Estimates for ideal, clean interfaces

Q: What does surrogate r²SCAN+rVV10 give for cubic LaMg$_2$(111) on 4H SiC(0001)A (remark: this method failed a lab check: work of separation)?
A: The interfacial work of separation is 4.41 J/m².

Q: What does surrogate r²SCAN+rVV10 give for P6/mmm TaB2(10-12) on P-3m1 Ag2F(01-11)?
A: The interfacial work of separation is 3 J/m².

Task: estimate the surrogate r²SCAN+rVV10 result for Fm-3m Co2FeAl(111) on P6422 TaSi2(0001).
Answer: interfacial work of separation 4.65 J/m²

Task: estimate the surrogate r²SCAN+rVV10 result for cubic AuZn(111) on cubic NaF(100) (remark: this method failed a lab check: work of separation).
Answer: interfacial work of separation 0.51 J/m²